Task: estimate the ML-DFT-r2SCAN result for Hf2GaIn3 (R-3m).
Answer: mean sound speed 2.63 km/s